Estimates for ideal, clean interfaces

cubic FeCo(110) on MoSi2-type OsAl$_{2}$(110) / ML-estimated r2SCAN+rVV10 (remark: this method failed a lab check: work of separation) / work of separation W$_{sep}$ 3.87 J/m^2
tetragonal CuInSe$_{2}$(110) on cubic RbAu(110) / ML-estimated r2SCAN+rVV10 / work of separation W$_{sep}$ 0.7 J/m^2
AlF$_{3}$(10$\bar{1}$0) (rhombohedral trifluoride type)–CoAl(110) interface / ML-estimated r2SCAN+rVV10 (remark: this method failed a lab check: a work of adhesion's change between two substrates) / work of separation W$_{sep}$ 0.26 J/m^2
hexagonal NbN(10$\bar{1}$0) on tetragonal Ti$_{4}$O$_{5}$(100) / ML-estimated r2SCAN+rVV10 / work of separation W$_{sep}$ 2.76 J/m^2